Neural-network predictions for known or invented materials (not first-principles results).

Calculations on interstitial fluorine in rhombohedral strontium hexafluoroplumbate (space group R-3m) with ML-HSE (remark: further charges may be stable) yield a transition level above valence band (0/-1) of 2.23 eV.
With ML-r²SCAN with HSE06 band edges, we obtain for a nitrogen-on-oxygen substitution in rhombohedral tristrontium tungstate (space group R-3) (remark: further charges may be stable) a transition level above valence band (0/-1) of 1.94 eV.
Calculations on an aluminum-on-silicon substitution in orthorhombic Sn3SiO8 (space group Immm) with ML-r²SCAN with HSE06 band edges (remark: further charges may be stable) yield a transition level above valence band (0/-1) of 0.87 eV.
With ML-HSE, we obtain for In on P's site in InP (space group F-43m) (remark: further charges may be stable) a transition level above valence band (0/-1) of 1.02 eV.
With ML-r²SCAN+rVV10 with HSE06 band edges, we obtain for a calcium-on-sodium substitution in triclinic FeNa3Se3 (space group P1) (remark: further charges may be stable) a transition level above valence band (0/-1) of 2.21 eV.
With ML-HSE, we obtain for a tellurium-on-oxygen substitution in beta-ZnCePO (remark: further charges may be stable) a transition level above valence band (0/-1) of 1.43 eV.
With ML-r²SCAN+rVV10 with HSE06 band edges, we obtain for a lithium-on-gallium substitution in tetragonal GaScCu2S4 (space group I-4) (remark: further charges may be stable) a transition level above valence band (0/-1) of 0.47 eV.
Calculations on a cobalt vacancy in triclinic Cu2CoNa3P3O12 (space group P-1) with ML-r²SCAN with HSE06 band edges (remark: further charges may be stable) yield a transition level above valence band (0/-1) of 1.77 eV.
Calculations on an antimony-on-oxygen substitution in orthorhombic Nb2SrO4 (space group Pbcm) with ML-r²SCAN with HSE06 band edges (remark: further charges may be stable) yield a transition level above valence band (0/-1) of 0.32 eV.
Calculations on a bismuth-on-tellurium substitution in trigonal LiGeSbTe3 (space group P3m1) with ML-r²SCAN with HSE06 band edges (remark: further charges may be stable) yield a transition level above valence band (0/-1) of 0.00 eV.
With ML-r²SCAN with HSE06 band edges, we obtain for a lithium-on-calcium substitution in monoclinic CaBe5O6 (space group C2/m) (remark: further charges may be stable) a transition level above valence band (0/-1) of 1.39 eV.
With ML-r²SCAN+rVV10 with HSE06 band edges, we obtain for a germanium-on-selenium substitution in monoclinic barium hexaselenohypodiphosphate (space group P2_1/c) (remark: further charges may be stable) a transition level above valence band (0/-1) of 1.83 eV.
With ML-HSE, we obtain for Mg on Lu's site in Lu3Ga5O12 (space group Ia-3d) (remark: further charges may be stable) a transition level above valence band (0/-1) of 0.81 eV.
Calculations on a nitrogen-on-oxygen substitution in monoclinic Ti4Ba2O9F2 (space group C2/m) with ML-DD-RSH-CAM (remark: further charges may be stable) yield a transition level above valence band (0/-1) of 2.80 eV.
With ML-HSE, we obtain for Ge vacancy in GeIn4P4 (space group P1) (remark: further charges may be stable) a transition level above valence band (0/-1) of 0.84 eV.
With ML-r²SCAN with HSE06 band edges, we obtain for an oxygen vacancy in monoclinic WPdCa2O6 (space group P2_1/c) (remark: further charges may be stable) a transition level above valence band (0/-1) of 2.26 eV.
Calculations on an oxygen vacancy in monoclinic cadmium pyrotantalate (space group C2/m) with ML-DD-RSH-CAM (remark: further charges may be stable) yield a transition level above valence band (0/-1) of 5.69 eV.
Calculations on interstitial cadmium in rhombohedral SnCdTl2Cl6 (space group R-3) with ML-r²SCAN+rVV10 with HSE06 band edges (remark: further charges may be stable) yield a transition level above valence band (0/-1) of 2.37 eV.
With ML-HSE, we obtain for a nickel-on-beryllium substitution in tetragonal AlInBeTe4 (space group I-4) (remark: further charges may be stable) a transition level above valence band (0/-1) of 1.14 eV.
Calculations on an arsenic-on-silicon substitution in tetragonal SnMg2SiP4 (space group I-4) with ML-HSE (remark: further charges may be stable) yield a transition level above valence band (0/-1) of 2.03 eV.
Calculations on a zinc antisite on the sulfur site in cubic Zn3MgS4 (space group P-43m) with ML-r²SCAN with HSE06 band edges (remark: further charges may be stable) yield a transition level above valence band (0/-1) of 3.08 eV.
With ML-HSE, we obtain for a fluorine-on-oxygen substitution in monoclinic rubidium lithium molybdate (space group Cc) (remark: further charges may be stable) a transition level above valence band (0/-1) of 5.55 eV.
Calculations on a zinc antisite on the gallium site in monoclinic GaZnGeAs3 (space group Cm) with ML-r²SCAN+rVV10 with HSE06 band edges (remark: further charges may be stable) yield a transition level above valence band (0/-1) of 0.02 eV.
With ML-HSE, we obtain for a bismuth vacancy in cubic Al3BiSb4 (space group P-43m) (remark: further charges may be stable) a transition level above valence band (0/-1) of 0.31 eV.